Surrogate-model predictions

Strontium on the carbon site complexed with a lithium interstitial defect in 4H-SiC was studied in ML-predicted DFT-HSE06 (remark: shallow levels aren't counted), where its transition level ε(+/2+) measured from the VBM equals 0.73 eV.

Tellurium on the nitrogen site complexed with titanium on the aluminum site in wurtzite AlN [P63mc, hexagonal] was studied in ML-predicted DFT-HSE06, where its complex binding energy ((Te_{N}–Ti_{Al})[2+] from Te_{N}[+] + Ti_{Al}[+], positive if bound) equals -0.12 eV.

Ti on Ga's site next to interstitial Cu in β-Ga2O3 [C2/m] was studied in ML-estimated DFT-HSE06, where its complex binding energy (neutral pair from neutral constituents, positive if bound) equals 0.16 eV.

Within ML-predicted DFT-HSE06, chlorine on the arsenic site complexed with silicon on the gallium site in ZB GaAs (remark: shallow levels aren't counted) is found to have a transition level ε(-/+) measured down from the CBM of 0.12 eV.

Within estimated DFT-HSE06, fluorine on the oxygen site complexed with phosphorus on the zirconium site in ZrHfO4 [Pc, monoclinic] (alloy in an ordered configuration) is found to have a complex binding energy (neutral pair from neutral constituents, positive if bound) of 1.86 eV.

N_{i} migration in polar orthorhombic HfO2 (q = +3) was studied in ML-DFT-HSE06, where its migration barrier equals 1.01 eV.

Fe on Si's site next to N on O's site in alpha-quartz SiO2 [P3221] was studied in ML-estimated DFT-HSE06 (remark: shallow levels aren't counted), where its transition level ε(+/2+) measured from the VBM equals 0.53 eV.

Lanthanum on the hafnium site complexed with molybdenum on the silicon site in hafnon (HfSiO4) was studied in estimated DFT-HSE06, where its complex binding energy ((La_{Hf}–Mo_{Si})[3-] from La_{Hf}[-] + Mo_{Si}[2-], positive if bound) equals -0.29 eV.

Within surrogate DFT-HSE06, Ba on Al's site next to Ga on O's site in alpha-Al2O3 [R-3c] is found to have a complex binding energy (neutral pair from neutral constituents, positive if bound) of 4.24 eV.

Within ML-predicted DFT-HSE06, Si_{i} migration in bulk 2H-MoS2 (q = -2) is found to have a migration barrier of 1.11 eV.

Iron on the silicon site complexed with an oxygen interstitial defect in β-Si3N4 [P63/m, hexagonal] was studied in estimated DFT-HSE06, where its complex binding energy ((Fe_{Si}–O_{i})[2-] from Fe_{Si}[-] + O_{i}[-], positive if bound) equals 0.27 eV.

Within surrogate DFT-HSE06, rhenium on the gallium site complexed with tantalum on the gallium site in wurtzite GaN [P63mc, hexagonal] (remark: shallow levels aren't counted) is found to have a transition level ε(2+/3+) measured from the VBM of 1.5 eV.

Within ML-DFT-HSE06, substitutional barium complexed with a manganese interstitial defect in Si-I is found to have a complex binding energy ((Ba_{Si}–Mn_{i})[-] from Ba_{Si}[-] + Mn_{i}[0], positive if bound) of 1.6 eV.

Within ML-predicted DFT-HSE06, carbon on the oxygen site complexed with interstitial oxygen in bixbyite In2O3 is found to have a complex binding energy ((C_{O}–O_{i})[2+] from C_{O}[2+] + O_{i}[0], positive if bound) of 3.83 eV.

Selenium on the oxygen site complexed with silicon on the germanium site in hexagonal GeO2 was studied in estimated DFT-HSE06, where its complex binding energy ((Se_{O}–Si_{Ge})[+] from Se_{O}[+] + Si_{Ge}[0], positive if bound) equals -0.1 eV.

Indium on the gallium site complexed with a nickel interstitial defect in zinc blende GaP was studied in ML-predicted DFT-HSE06, where its complex binding energy (neutral pair from neutral constituents, positive if bound) equals 0.1 eV.

Within estimated DFT-r2SCAN, Vac_{Cd}-mediated Ti_{Cd} diffusion in zinc blende CdTe (q = 0) is found to have a migration barrier of 1.5 eV.

Ga on Zr's site next to interstitial Mn in monoclinic ZrO2 [P21/c] was studied in surrogate DFT-HSE06, where its complex binding energy (neutral pair from neutral constituents, positive if bound) equals 3.71 eV.

Within ML-DFT-HSE06, Fe on Be's site next to Si on Be's site in wurtzite BeO [P63mc] (remark: shallow levels aren't counted) is found to have a transition level ε(-/0) measured from the VBM of 7.47 eV.